# Neural-network predictions for real and hypothetical materials

interface between ScSi and GaSb (110) / ML-r2SCAN meta-GGA / specific interface energy γi 0.36 J m⁻²
interface between Er5Si3 and Ge (100) / ML-r2SCAN meta-GGA / specific interface energy γi -0.43 J m⁻²
Yb3Ge5 on Si(110) / ML-r2SCAN meta-GGA / specific interface energy γi 0.60 J m⁻²
interface between MgRh and Cd2SeTe (110) / ML-r2SCAN meta-GGA / specific interface energy γi 0.09 J m⁻²
interface between Au and AlN (000-1) / ML-r2SCAN meta-GGA / specific interface energy γi 1.73 J m⁻²
interface between MgRh and α-Ga2O3 (0001) / ML-r2SCAN meta-GGA / specific interface energy γi -0.47 J m⁻²
interface between NiAl and Si (111) / ML-r2SCAN meta-GGA / specific interface energy γi 0.78 J m⁻²
interface between Rh2Sn and GaSb (100) / ML-r2SCAN meta-GGA / specific interface energy γi 0.31 J m⁻²
interface between Ni3Sn4 and AlP (001) / ML-r2SCAN meta-GGA / specific interface energy γi 1.07 J m⁻²
interface between TiIr3 and Ga2AsP (001) / ML-r2SCAN meta-GGA / specific interface energy γi 0.66 J m⁻²
interface between MoPt2Si3 and CdS (000-1) / ML-r2SCAN meta-GGA / specific interface energy γi 0.90 J m⁻²
interface between Nb3Au2 and GaSb (110) / ML-r2SCAN meta-GGA / specific interface energy γi 0.63 J m⁻²
interface between LaZn and AlN (000-1) / ML-r2SCAN meta-GGA / specific interface energy γi 1.32 J m⁻²
interface between Fe2CuGe2 and AlGaN2 (0001) / ML-r2SCAN meta-GGA / specific interface energy γi 1.85 J m⁻²
interface between Ti2Ga3 and InGaAs2 (001) / ML-r2SCAN meta-GGA / specific interface energy γi 0.65 J m⁻²
interface between Er3Si5 and c-BN (110) / ML-r2SCAN meta-GGA / specific interface energy γi 2.72 J m⁻²